Estimated by a model fitted to DFT

cubic Rb₂Se(111) covered by hexagonal NbN(101̄0) by ML-r2SCAN+rVV10 (remark: this method failed a lab check: work of separation) → work of separation 0.4 J/m²
MoSi2-type OsAl₂(001) covered by cubic C(100) by ML-r2SCAN+rVV10 → work of separation 2.84 J/m²
orthorhombic Ca₂Ga₂O₅(010) covered by bcc Na(110) by ML-r2SCAN+rVV10 (remark: this method failed a lab check: work of separation) → work of separation 0.94 J/m²
hexagonal Hf(101̄0) covered by tetragonal TaMoN(001) by ML-r2SCAN+rVV10 → work of separation 3.28 J/m²